# Surrogate-model predictions for known or invented materials

ML-r2SCAN+rVV10 run on non-crystalline Ge4Sb8Se60Te28 (remark: a learned potential made the glass) finished: mass density (ρ) = 4.95 g/cm^3
ML-r²SCAN run on non-crystalline Al11B9Ni22Si58 (remark: a learned potential made the glass) finished: mass density (ρ) = 4.33 g/cm^3
ML-r2SCAN+rVV10 run on amorphous Al57Si43 oxynitride with 17% N (remark: a learned potential made the glass) finished: mass density (ρ) = 2.86 g/cm^3
ML-r²SCAN run on non-crystalline B43Co45Ti12 (remark: a learned potential made the glass) finished: mass density (ρ) = 6.93 g/cm^3